Provenance: each value below was estimated by a machine-learned model emulating the named method, and none was calculated or measured. Some random noise has been added.

Estimated r²SCAN puts the interfacial dopant segregation energy for Ge occupying one Si site at the Al (fcc)/Si(110) interface (remark: an idealized interface) at -0.2 eV.
For Ca_Si-v_O in alpha-quartz silicon dioxide (P3221), we find the estimated HSE06 binding energy (positive if they attract) (between neutral defects) to be 6.4 eV.
Result for the Cr interstitial at the plane of contact between a-Al₂Hf₂O₇ and Si(100) (remark: an idealized interface; a learned potential made the glass), estimated r²SCAN level, minimum segregation energy (interface minus semiconductor interior, at the most favourable site): 0.07 eV.
In this work, the association energy for neutral defects (energy released on pairing) for a Zn_Ga-Cr_i pair in GaN at the estimated HSE06 level is about 3.88 eV.
The estimated r²SCAN interface segregation energy (referenced to the dopant inside the semiconductor, negative if the best interface site attracts it) for one F atom in an interstitial position at the a-Hf₀.₉Si₀.₁O₁.₄₅N₀.₃₆/SiGe(100) interface (remark: an idealized interface; a learned potential made the glass) is -2.0 eV.
In the case of substitutional Te adjacent to substitutional Ta in diamond cubic silicon (Fd-3m), the E_bind for neutral defects (energy cost of separating the pair) from estimated HSE06 is 1.5 eV.
Going by estimated r²SCAN, the relaxed interfacial work of separation for the Ir(111)/rock salt-type TiN(110) boundary decorated with Zr at 0.15 monolayer coverage (remark: not checked against measurements) should be 2.71 J m-2.
With the estimated HSE06 functional, the total neutral-cluster binding energy for the dopant-decorated vacancy PZn3V in diamond cubic Si (Fd-3m) works out to 7.15 eV.
The estimated r²SCAN data give the dopant segregation energy (positive if the dopant prefers the semiconductor interior to every interface site) for the Pd interstitial at the interface of a-SrO on SiGe(100) (remark: an idealized interface; a learned potential made the glass) as -0.50 eV.
For a system consisting of a barium substitutional complexed with a manganese interstitial defect in diamond cubic silicon (Fd$\bar{3}$m, #227), the estimated HSE06 E$_b$ (positive if bound) for neutral defects is about 2.56 eV.
In this work, the pairing energy for neutral defects (positive if bound) for In replacing Ge neighboring interstitial W in zinc-blende Si0.5Ge0.5 (compositionally ordered alloy) at the estimated HSE06 level is 1.34 eV.
Result for the Ni(001)/Ta-terminated TaN(0001) (ε-TaN type) junction incorporating 0.80 ML of N (remark: not checked against measurements), estimated r²SCAN level, relaxed film-substrate work of separation: 1.8 J m-2.
Estimated r²SCAN puts the segregation energy per atom (most stable interface position minus a position inside the semiconductor) for an interface between Al and SiGe(110) containing one Ru atom in an interstitial position (remark: an idealized interface) at -4.0 eV.
Evaluating the E$_b$ (isolated defects minus complex) for neutral defects for a defect pair of a Cu dopant on a Be site and a H interstitial (Cu$_\text{Be}$–H$_\text{i}$) in wurtzite BeO with estimated HSE06 gives about 6.0 eV.
